ML-r2SCAN meta-GGA gives Cd1 O2 [Pa-3, No. 205] (at 300 K) an isotopically pure lattice thermal conductivity of 10 W/m-K.
ML-r2SCAN meta-GGA predicts that amorphous SiO2/HfO2 with an oxide layer of 50% Ca and 50% Gd (remark: a learned potential made the glass; this method failed a lab check; the HfO2 is largely crystalline) has a threshold voltage shift ΔV_th of -0.69 V.
ML-r2SCAN+rVV10 gives Au(001) on top of KMgF3(110) (cubic perovskite type) (remark: this method failed a lab check) a W_sep of 0.5 J/m².
ML-r2SCAN+rVV10 with HSE06 band edges predicts that monolayer WSi2N4 on HfN(100) (remark: this method failed a lab check) has an n-type Schottky barrier of 0.0 eV.
an ML model of a dielectric-dependent hybrid + SOC predicts that the β-In0.5Al0.5GaO3/β-Ga0.75Al1.25O3 heterojunction, strained to β-Al0.75Ga1.25O3 (−201) (remark: this method failed a lab check) has a conduction band step from β-Al0.5In0.5GaO3 to β-Al1.25Ga0.75O3 of 1.1 eV.
ML-r2SCAN with HSE06 band edges gives the ScRu/N-terminated diamond(100) metal-semiconductor junction (remark: this method failed a lab check) an n-type Schottky barrier of 3.5 eV.
ML-r2SCAN meta-GGA predicts that the (Cr_Tc + Tc_Cr) defect complex in Cr12 Tc1 [Im-3, No. 204] (charge: 0) has a formation energy of a pair of neighbouring anti-site defects of 0.2 eV.
ML-r2SCAN meta-GGA predicts that Ag2 F6 Ge1 [C2/m, No. 12] has a bulk modulus K of 35 GPa.
ML-r2SCAN+rVV10 predicts that C2/m TaTe2(20-1) on a P42/mnm MgF2(100) substrate (remark: this method failed a lab check) has a W_sep of 0.2 J/m².
ML-r2SCAN with HSE06 band edges predicts that RhO2 on GaAs(110) (remark: this method failed a lab check) has an n-type Schottky barrier of 0.9 eV.
ML-r2SCAN meta-GGA predicts that a single titanium impurity atom in body-centered cubic Nb has a solution energy referenced to the solute's elemental chemical potential of 0.2 eV.
ML-r2SCAN meta-GGA predicts that CsSbCl4 [P2/c] has a formation enthalpy of -1.5 eV atom⁻¹.